Task: estimate the ML-r2SCAN+rVV10, against HSE06's band edges result for Ag_i in Zn3CdSe4 [P-43m].
Answer: defect's deepest level, from the nearer band edge 0.256 eV

Task: estimate the ML-r²SCAN result for Ag2InGaS4 [I-4].
Answer: largest thickness coupling k2 1.65 %

Task: estimate the ML-r2SCAN+rVV10 with HSE06 band edges result for Pnma MoO3(100) on I-4 Cu2ZnSnS4(001), fit 2.
Answer: conduction offset (film less substrate) -0.29 eV

Task: estimate the ML-r²SCAN result for Mg8PdBi2 [C2/m].
Answer: lowest plasma frequency 3.19 eV

Q: What does ML-r²SCAN give for Cu2RhSc3 [P-3m1]?
A: The least unscreened plasma energy over polarisations is 4.52 eV.

Task: estimate the ML-r²SCAN result for ZnV2O6 (zinc metavanadate) [C2221] (T = 300 K).
Answer: lattice thermal conductivity (c) 1.73 W/(m K)

Task: estimate the ML-r²SCAN result for NaZnFeF6 [P-31c].
Answer: strongest infrared line 395 cm-1

Task: estimate the ML-r2SCAN shifted to the HSE06 gap result for Sn2CdMgLa12Ge2S28 [P3].
Answer: onset of direct absorption at 1 per μm 3.05 eV

Q: What does ML-r²SCAN give for Sn11Co3ScMg2 [Imm2]?
A: The colour CIELAB (L*) is 81.9.

Task: estimate the ML-HSE06 + SOC result for the Al0.125Ga0.875Sb/In0.9375Al0.0625As0.75Sb0.25 heterojunction on a (001) Al0.125Ga0.875Sb substrate.
Answer: estimated second layer's gap 0.157 eV

Q: What does ML-r²SCAN give for GaInSr2O6 [P1]?
A: The estimated band gap with spin-orbit coupling is 2.34 eV.

Q: What does ML-r2SCAN+U give for TiP2O6 [P42/mnm] (T = 300 K)?
A: The median lifetime (heat carriers) is 5.8 ps.

Q: What does ML-r²SCAN give for Ca12AlIn3 [P4/mmm]?
A: The interband ε2 (1.5 eV) is 22.4.

Task: estimate the ML-r²SCAN result for Ti8ON4 [P-4m2].
Answer: vibrational free energy (298 K) 43 meV/atom

Q: What does ML-r²SCAN give for ScLaCaO4 [I4mm]?
A: The largest harvesting figure is 7.32 GPa.

Q: What does ML-r²SCAN give for Ti2H [P42/mnm]?
A: The reflectance (633 nm) is 53.9 %.

Task: estimate the ML-r²SCAN result for Pb4CrS2O14H6 [P-1].
Answer: magnetisation 0.051 T

Task: estimate the ML-r2SCAN shifted to the HSE06 gap result for CuHNO4 [R-3].
Answer: direct absorption at 589 nm 0.0 per μm

Q: What does ML-r²SCAN give for MnTa2 [Cmcm]?
A: The density is 15.1 g/cm³.

Task: estimate the ML-r2SCAN + SOC result for AlBi3O6 [P21/c].
Answer: valence spin splitting 0.00 meV

Task: estimate the ML-r2SCAN+rVV10 result for GaAgSi2P4 [P21/m].
Answer: hole mass (along c) 0.70 m_e

Task: estimate the ML-r2SCAN+rVV10 result for Bi2HgNaRb2K [P-1].
Answer: distance to the next valence band 0.028 eV

Q: What does ML-r2SCAN+U give for NiLa4C3O13 [P63]?
A: The volume is 12.8 Å³ per atom.

Task: estimate the ML-r²SCAN result for Ni65Hf10Si25 metallic glass (remark: a learned potential made the glass).
Answer: mean coordination 12.0